ML-r2SCAN gives a V3Fe/a-Al2O3 gate stack (remark: a learned potential made the glass; this method failed a lab check) an eWF of 3.91 eV.
ML-r2SCAN gives dilute-limit Se incorporation in fcc gallium a heat of solution with respect to the pure elemental solute of 0.57 eV.
ML-r²SCAN+rVV10 with HSE06 band edges predicts that the orthorhombic Mg2SiO4(101)/cubic MgAl2O4(100) interface, fit 2 has a band offset VBM(film) − VBM(substrate) of 0.47 eV.
ML-r²SCAN+U+rVV10 gives As6Fe2Mn3O15 [Pbcn] a predicted bandgap of 2.05 eV.
ML-r²SCAN+rVV10 with HSE06 band edges predicts that tetragonal In(101) on orthorhombic SrZrO3(010) (remark: this method failed a lab check) has an n-type SBH of 1.44 eV.
ML-r2SCAN gives amorphous SiO2/HfO2 with an oxide layer of 50% Ag and 50% Sc, at 10.9×10¹⁴ cations/cm² (remark: a learned potential made the glass; this method failed a lab check; the HfO2 is largely crystalline) a ΔVt of -0.736 V.
ML-r2SCAN predicts that the Ge4ReTc(11-21) surface [P6_222] has a surface formation energy of 1.37 J m⁻².
ML-r²SCAN with HSE06's shift predicts that amorphous Al65Ni35 oxide (remark: a learned potential made the glass; this method failed a lab check) has a predicted Tauc band gap of 4.51 eV.